Rough figures, taken from calculations and perturbed at random.

In approximate HSE06 hybrid DFT, the energy difference ΔE for Ge-site substitution in bulk-like Ge, measured from the main interface site associated with Te_Ge or Te_Si at the Ge/Si(110) interface (areal density 1.59 × 10¹⁴ cm⁻²) is 0.0 eV.
Entry for Te (101̄0) on AlAs (100): approximate r2SCAN+rVV10 with HSE06 band edges conduction band lineup (Te measured from AlAs) = -0.9 eV.
Note that the approximate HSE06 hybrid DFT metastable (4+/3+) thermodynamic transition level below the conduction band edge for a nearest-neighbor S_O–Liᵢ pair in baddeleyite-type HfO₂ (remark: a level of S_O–Li_i may be missing) is about 5.4 eV.
Q: What is the approximate r2SCAN meta-GGA Arrhenius activation energy for diffusion for Mg migration by the vacancy mechanism in Ag (Fm-3m, fcc, on Ag's site, paired with a vacancy of Ag)? A: about 1.47 eV.
The approximate r2SCAN+rVV10 with HSE06 band edges valence band lineup (Nd₂O₂Te measured from Sm₂O₂S) for I4/mmm Nd2O2Te(102) on P-3m1 Sm2O2S(01-11) (remark: 4f levels left out) is about 1.60 eV.
The approximate HSE06 (VASP, unrelaxed, k points: 2) result for the impurity segregation energy from the bulk of sample 15 of the a-Ti₀.₅₀(Si,Ge)0.50/Si₀.₅Ge₀.₅ contact stack with P in place of Si in the amorphous layer (site 2, coordination shell of 1 Ti, 2 Ge and 2 Si) is -0.6 eV.
Applied to largely disordered Sc/HfO₂, with 4.5 interfacial O atoms per nm² (remark: a learned potential made the glass), approximate r2SCAN meta-GGA gives the work of adhesion W_ad for rigid separation as about 4.2 J/m².
Next is a nearest-neighbor Ca_Zr–La_Zr pair in m-O₂Zr, where approximate r2SCAN meta-GGA puts the metastable (2-/3-) thermodynamic transition level above the valence band edge at 1.0 eV.
Within the approximate r2SCAN meta-GGA approximation, the upper bound on the 3D migration barrier for Ru interstitial migration in GaN (doubly positive) (remark: At the highest saddle the closed shell isn't the lowest electronic state; If the spin changes on the way, to 2 unpaired electrons, the barrier in r2SCAN could be as low as 2.25 eV; If the spin changes on the way, to 2 unpaired electrons, the barrier in HSE06 could be as low as 2.46 eV) takes the value about 2.6 eV.
The predicted GB segregation free energy for Mn solute in Rh at 550 K, using approximate r2SCAN meta-GGA, is about -0.5 eV.
We report the approximate PBE0 (2+/+) thermodynamic transition level above the valence band edge for a nearest-neighbor B_Al–Nᵢ pair in AlN as about 1.67 eV.
Turning to the CdTe/Cd₀.₅₆₂₅Hg₀.₄₃₇₅Te interface on a (001) Hg₀.₄₃₇₅Cd₀.₅₆₂₅Te substrate, the approximate HSE06 + spin-orbit coupling valence band lineup (CdTe measured from Hg₀.₄₃₇₅Cd₀.₅₆₂₅Te) amounts to about -0.07 eV.
As for Sr₂PdO₃ (001) on BP (110), the valence band lineup (Sr₂PdO₃ measured from BP) with approximate r2SCAN+rVV10 with HSE06 band edges comes out at 0.24 eV.
At the approximate HSE06 hybrid DFT level, the complex binding energy (positive if bound) for neutral defects for a nearest-neighbor Ge_C–P_C pair in C (Fd3̄m) is -0.8 eV.
Density functional theory with approximate r2SCAN meta-GGA puts the (+/0) thermodynamic transition level above the valence band edge for a nearest-neighbor N_P–O_P pair in GaP at about 1.34 eV.
Turning to the Ge/Hg₀.₁₈₇₅Zn₀.₁₈₇₅Mg₀.₆₂₅S₀.₆₂₅Se₀.₃₇₅ interface on a (110) GaAs substrate, the approximate HSE06 + spin-orbit coupling valence band lineup (Ge measured from Hg₀.₁₈₇₅Zn₀.₁₈₇₅Mg₀.₆₂₅S₀.₆₂₅Se₀.₃₇₅) amounts to 2.14 eV.
Within the approximate r2SCAN meta-GGA approximation, the energy barrier for migration within the (0 0 1) plane for Zr interstitial migration in rhombohedral FOY (R3̄m, net charge +4) (remark: In r2SCAN the search met a form with two or more host atoms on other elements' sites, 3.4 eV under the path's top; The lowest form's or the saddle's largest moves, in the smaller cell and then in HSE06, add up to over 0.8 Å, so HSE06's value is less sure) takes the value 3.55 eV.
